# Surrogate-model predictions for materials that may not exist

Task: estimate the ML-r2SCAN+rVV10 with HSE06 band edges result for 1L α-In2Se3 (tetrahedral In down)/Ag(111) (remark: this method failed a lab check).
Answer: Φ_Bn 0.2 eV

Q: What does ML-r²SCAN give for RhPb on ZnS(001)?
A: The interfacial energy is 0.8 J/m^2.